Estimates for ideal, clean interfaces

ML-predicted r²SCAN+rVV10 gives Li₃PO₄(100) with a HgIn(10-14) overlayer (remark: this method failed a lab check: work of separation) a work of separation of 0.37 J/m².

ML-predicted r²SCAN+rVV10 gives monoclinic Ga₂O₃(100) with an YB₆(110) overlayer (remark: this method failed a lab check: work of separation) a work of separation of 1.36 J/m².

ML-predicted r²SCAN+rVV10 predicts that rhombohedral CuAlO₂(01-12) with a ScSb(100) overlayer (remark: this method failed a lab check: work of separation) has a work of separation of 0.77 J/m².

ML-predicted r²SCAN+rVV10 gives SrPd₂(110) with a CoPt(001) overlayer a work of separation of 3.18 J/m².

ML-predicted r²SCAN+rVV10 gives Zr(0001) with a TaO₂(100) overlayer a work of separation of 2.84 J/m².

ML-predicted r²SCAN+rVV10 predicts that Fm-3m PbF2(110) on Fm-3m Cs2PbCl6(110) has a work of separation of 0.18 J/m².

ML-predicted r²SCAN+rVV10 gives CuBr(111)A with a Hf₅Si₃(0001) overlayer (remark: this method failed a lab check: work of separation) a work of separation of 2.66 J/m².

ML-predicted r²SCAN+rVV10 predicts that Ni₃Si(110) with a K(110) overlayer has a work of separation of 1.24 J/m².

ML-predicted r²SCAN+rVV10 predicts that MgPd(100) with a CoSn(0001) overlayer has a work of separation of 3.03 J/m².

ML-predicted r²SCAN+rVV10 gives Nb(110) with a FeNi₃(111) overlayer a work of separation of 4.74 J/m².

ML-predicted r²SCAN+rVV10 gives Pnma CaH2(100) on F-43m ZnSe(110) a work of separation of 0.71 J/m².

ML-predicted r²SCAN+rVV10 predicts that P63/mmc Ta3AlC2(0001) on Pm-3m NdCd(111) has a work of separation of 3.23 J/m².

ML-predicted r²SCAN+rVV10 gives SrF₂(110) with an Ag₃Sn(100) overlayer (remark: this method failed a lab check: work of separation) a work of separation of 0.42 J/m².

ML-predicted r²SCAN+rVV10 predicts that P6/mmm YCu5(11-21) on P63/mmc Dy(10-10) has a work of separation of 2.77 J/m².

ML-predicted r²SCAN+rVV10 predicts that PdCu₃(110) with a PaN(111) overlayer has a work of separation of 3.81 J/m².

ML-predicted r²SCAN+rVV10 predicts that Pt₂Ge₃(001) with a V₃Si(100) overlayer has a work of separation of 3.15 J/m².

ML-predicted r²SCAN+rVV10 gives NiTiO₃(0001) with an Au(111) overlayer (remark: this method failed a lab check: work of separation) a work of separation of 1.17 J/m².

ML-predicted r²SCAN+rVV10 predicts that a Cd(0001) coating on Ta-terminated TaN(10−11) (tungsten carbide structure) (remark: this method has passed no lab check, and failed one on pairs that react) has a work of separation of 2.43 J/m².

ML-predicted r²SCAN+rVV10 gives Pm-3m YB6(111) on R-3m Bi2Te2S(0001) (remark: this method failed a lab check: work of separation) a work of separation of 0.33 J/m².

ML-predicted r²SCAN+rVV10 predicts that Mo₂C(010) with a MnIr(112) overlayer has a work of separation of 4.31 J/m².

ML-predicted r²SCAN+rVV10 gives TaS₂(0001) with a Sr₂Ru₃O₁₀(100) overlayer a work of separation of 0.51 J/m².

ML-predicted r²SCAN+rVV10 gives YRh₂(110) with a Ti₅Al₂C₃(0001) overlayer a work of separation of 4.39 J/m².

ML-predicted r²SCAN+rVV10 gives Nb₃Pt(110) with a ZrMo₂(110) overlayer a work of separation of 5.79 J/m².

ML-predicted r²SCAN+rVV10 gives Ni₃N(0001) with a Nb(110) overlayer a work of separation of 5.68 J/m².

ML-predicted r²SCAN+rVV10 gives Cmcm HfSi2(001) on Pnma IrGe(011) a work of separation of 2.74 J/m².

ML-predicted r²SCAN+rVV10 gives P4/mmm MnAl(001) on I-4 ZnGa2Se4(100) (remark: this method failed a lab check: work of separation) a work of separation of 1.4 J/m².

ML-predicted r²SCAN+rVV10 gives P6222 TaGe2(0001) on P63/mmc C(0001) a work of separation of 0.74 J/m².

ML-predicted r²SCAN+rVV10 gives TiGa₃(101) with an A15 W(111) overlayer a work of separation of 4.74 J/m².

ML-predicted r²SCAN+rVV10 predicts that TiRu(110) with a LuRh₂(110) overlayer has a work of separation of 4.71 J/m².

ML-predicted r²SCAN+rVV10 gives NbO(110) with an AuSn(10-11) overlayer a work of separation of 1.96 J/m².

ML-predicted r²SCAN+rVV10 gives 6H SiC(0001)B with a Ti₃AlC(111) overlayer (remark: this method failed a lab check: work of separation) a work of separation of 5.8 J/m².

ML-predicted r²SCAN+rVV10 gives AlInN₂(110) [wurtzite (10-10)] with a ThO₂(111) overlayer a work of separation of 1.34 J/m².